Approximate values: calculated results with some random noise added.

In the approximate PBE0 description of C on the O site in orthorhombic hafnium(IV) oxide (Pca2_1, orthorhombic), the (+/2+) double donor level above the valence band is about 3.3 eV.
Note that the approximate LDA (VASP, mesh ang: 32) segregation energy per defect for a Σ27(115) grain boundary in Co with Si for its tight atom is about 0.00 eV.
Using approximate hybrid DFT (HSE06), we find that the metastable (2-/-) double acceptor level above the valence band for a missing Ti atom complexed with a missing O atom in rutile titanium(IV) oxide (P4_2/mnm, tetragonal) (remark: sensitive to the host's soft mode) is about 0.3 eV.
For the dopant energy in bulk Si relative to bulk Si0.75Ge0.25 of Pb in place of Ge or Si at the interface of Si on Si0.75Ge0.25(001) (1.66×10¹⁴ per cm²) (remark: the alloy is an ordered stand-in), approximate hybrid DFT (HSE06) yields 0.00 eV.
The change in electron Schottky barrier height obtained with approximate HSE06 (VASP, unrelaxed) for the sulfur dopant occupying silicon site 4 (surrounded by 4 Si) in atomic plane 5 of wide sample 5 of an amorphous Ti0.50(Si,Ge)0.50 contact to Si0.5Ge0.5 is -0.7 eV.
When Pt_{i} migration in cubic yttrium sesquioxide (Ia-3, cubic, bixbyite, neutral) is treated with approximate DFT (r2SCAN), the migration barrier in all three dimensions is about 1.36 eV.
For a system consisting of P for Ge in the film (site 11, with 6 Ti and 2 Si as neighbours) at a contact of amorphous Ti0.50(Si,Ge)0.50 on Si0.5Ge0.5, sample 10, the approximate r2SCAN (VASP, relaxed, k points: 4) segregation energy relative to the bulk is -1.56 eV.
